Surrogate-model predictions

With ML-r2SCAN+rVV10, we obtain for Pnma SRO(010) deposited on P-3m1 CaMg<sub>2</sub>Sb<sub>2</sub>(0001) (remark: this method failed a lab check: work of separation) an ideal work of separation (W<sub>sep</sub>) of 2.54 J/m^2. With ML-r2SCAN+rVV10, we obtain for Pnma TlAgTe(100) on Pnma SnSe(100) an ideal work of separation (W<sub>sep</sub>) of 0.39 J/m^2. Calculations on Pmmn copper germanide (001) deposited on Cmcm thallium iodide (001) with ML-r2SCAN+rVV10 (remark: this method failed a lab check: work of separation) yield an ideal work of separation (W<sub>sep</sub>) of 0.78 J/m^2. With ML-r2SCAN+rVV10, we obtain for P6<sub>3</sub>/mmc tungsten disulfide (0001) deposited on P6<sub>3</sub>mc gallium nitride (0001)B an ideal work of separation (W<sub>sep</sub>) of 0.46 J/m^2. Calculations on Fm-3m aluminum(111) deposited on P6<sub>3</sub>/mmc technetium(10-11) with ML-r2SCAN+rVV10 yield an ideal work of separation (W<sub>sep</sub>) of 4.76 J/m^2. Calculations on P6/mmm YSi2(10-11) on P-3m1 Sb2Te(0001) with ML-r2SCAN+rVV10 yield an ideal work of separation (W<sub>sep</sub>) of 0.67 J/m^2. With ML-r2SCAN+rVV10, we obtain for barium(110) on β-silicon nitride-type silicon nitride (0001) (remark: this method failed its lab check) a separation work of 2.11 J/m^2. Calculations on P-31c Ti<sub>6</sub>O(0001) deposited on F-43m indium arsenide (110) with ML-r2SCAN+rVV10 (remark: this method failed a lab check: work of separation) yield an ideal work of separation (W<sub>sep</sub>) of 2.49 J/m^2. Calculations on P4/mmm BaNb<sub>4</sub>O<sub>6</sub>(001) deposited on Pnma strontium zirconate (010) with ML-r2SCAN+rVV10 (remark: this method failed a lab check: work of separation) yield an ideal work of separation (W<sub>sep</sub>) of 2.52 J/m^2. Calculations on P6<sub>3</sub>/mcm pentatitanium trisilicide (10-10) deposited on P6/mmm tantalum diboride (10-11) with ML-r2SCAN+rVV10 yield an ideal work of separation (W<sub>sep</sub>) of 4.1 J/m^2. With ML-r2SCAN+rVV10, we obtain for Fm-3m silver bromide (110) deposited on F-43m gallium nitride (110) an ideal work of separation (W<sub>sep</sub>) of 0.97 J/m^2. Calculations on P6/mmm LaCu<sub>2</sub>(0001) deposited on P-3m1 SrMg<sub>2</sub>Sb<sub>2</sub>(10-11) with ML-r2SCAN+rVV10 (remark: this method failed a lab check: work of separation) yield an ideal work of separation (W<sub>sep</sub>) of 1.26 J/m^2.